# Properties predicted by machine learning for possibly hypothetical materials (not first-principles results)

NiAl(110) on CuAlO2(01−12) (delafossite structure)
functional: ML-r2SCAN+rVV10
remark: this method failed a lab check
work of separation: 1.16 J/m²

Zr (P63/mmc), dilute Hf solute
functional: ML-r²SCAN
heat of solution from its element: 0.12 eV

CaZn$_2$S$_3$ (Cmc2$_1$, no. 36)
functional: ML-r2SCAN+rVV10
bulk modulus: 63 GPa

In$_2$SiTe(101) (I$\bar{4}$2d, no. 122), from the bulk band edges
functional: ML-HSE
ionization potential: 4.95 eV

glassy As$_5$Sb$_{50}$Sr$_{27}$Te$_{18}$
functional: ML-r²SCAN
remark: a learned potential made the glass
static dielectric constant: 28.2

V2SbSe3 (P3m1)
functional: ML-r2SCAN+rVV10
estimated band gap: 0.00 eV

amorphous SiO$_2$/HfO$_2$ stack with an oxide layer whose cations are 50% bismuth and 50% tungsten
functional: ML-r²SCAN
remark: a learned potential made the glass; this method failed a lab check; the HfO2 is largely crystalline
threshold shift: -0.485 V

Ba$_2$CaLuThO$_7$(21$\bar{3}$1) (R3c, no. 161)
functional: ML-r²SCAN
surface energy: 1.07 J/m2

CuC$_6$N$_2$H$_4$SCl (Ima2, no. 46)
functional: ML-r2SCAN+rVV10
remark: without LO-TO splitting
highest zone-center phonon: 3236 cm-1

MgSn$_6$Te$_{12}$Pb$_5$(012) (Pc, no. 7)
functional: ML-r2SCAN+rVV10
surface energy: 0.35 J/m2

glassy As$_{67}$Sb$_{11}$Se$_{22}$
functional: ML-HSE
remark: a learned potential made the glass
estimated gap without tail states: 1.63 eV

Sr6YZn9Pt4Rh4 (I-43m)
functional: ML-r²SCAN
estimated band gap: 0.00 eV

SrMoO$_4$ (001) (scheelite type)/Cd (0001) interface
functional: ML-r2SCAN+rVV10 with HSE06 band edges
electron barrier: 0.78 eV

GdTaW$_2$O$_8$(110) (P$\bar{1}$, no. 2)
functional: ML-r2SCAN+rVV10
ionization potential: 4.44 eV

LaY$_3$O$_6$ (Ia$\bar{3}$, no. 206), H interstitial (H$_\text{i}$)
functional: an ML model of the study of a defect (r2SCAN, against HSE06's band edges, with one trapped carrier's self-interaction removed)
remark: further charges may be stable
defect's formation energy in mid-gap, under the growth that favours it: 0.78 eV

Li$_2$Nb$_9$GeS$_{18}$ (C2/m, no. 12)
functional: ML-r²SCAN
bulk modulus: 51.3 GPa

a-Fe$_{84}$Hf$_5$P$_{11}$
functional: ML-r²SCAN
remark: a learned potential made the glass
formation energy: -0.04 eV/atom

cadmium indium oxide (P4$_1$22, no. 91)
functional: ML-r²SCAN
electronic permittivity: 4.48

Si$_{0.21875}$Ge$_{0.78125}$/Si$_{0.4375}$Ge$_{0.53125}$Sn$_{0.03125}$, coherently strained to (001)-oriented Si$_{0.3125}$Ge$_{0.6875}$
functional: ML-HSE06+SOC
remark: this method failed a lab check
electron barrier from the first layer into the second: -0.16 eV

glassy Ta$_{0.41}$Al$_{0.41}$Si$_{0.18}$O$_2$
functional: an ML model of a learned potential
density: 4.73 g/cm³

Ta2AuZn (P4mm)
functional: ML-r²SCAN
formation energy: -0.11 eV/atom

barium magnesium tungstate (I4/m, no. 87), K-for-Ba substitution (KBa)
functional: ML-DD-RSH-CAM
remark: further charges may be stable
transition level above valence band (+1/0): 1.22 eV

In0.375Ga0.625As0.4375P0.5625/In0.875Al0.125P on InP(001)
functional: ML-HSE06+SOC
remark: this method failed a lab check
electron barrier from the first layer into the second: 0.18 eV

Sc$_9$Ge$_3$N$_{13}$ (R3, no. 146), neutral vacancy on the N sublattice (VN), nitrogen chemical potential at its upper limit
functional: ML-r²SCAN
formation energy: 1.75 eV

LiMgIrGa (I4/mmm, no. 139)
functional: ML-r²SCAN
bulk modulus: 98 GPa

glassy Ta$_{0.5}$Hf$_{0.41}$Y$_{0.09}$O$_x$N$_y$ (N/(N+O) = 0.38)
functional: ML-r2SCAN+rVV10
remark: a learned potential made the glass
density: 9.15 g/cm³

actinium sesquioxide (P$\bar{3}$m1, no. 164), Ac vacancy migration, ion charge: 3, path: the easiest
functional: ML-r2SCAN on a learned potential's paths
migration barrier: 2.12 eV

Ta$_4$InIrSe$_4$S$_6$ (F$\bar{4}$3m, no. 216)
functional: ML-r²SCAN
formation energy: -0.96 eV/atom

Y$_3$Au$_4$In$_7$(123) (Immm, no. 71)
functional: ML-RPBE
adsorption energy of O by RPBE: -1.30 eV

In$_{0.125}$Al$_{0.75}$Ga$_{0.125}$Sb/In$_{0.5}$Ga$_{0.5}$As$_{0.8125}$P$_{0.1875}$, coherently strained to (001)-oriented InAs
functional: ML-HSE06+SOC
remark: this method failed a lab check
electron barrier from the first layer into the second: -1.17 eV

PtTe–ML WSSe (Se side down) interface
functional: ML-r2SCAN+rVV10
unrelaxed work of separation: 0.33 J/m²

Ca$_4$Ag$_2$Sn(11$\bar{2}$0) (R$\bar{3}$m, no. 166)
functional: ML-RPBE
work function: 2.87 eV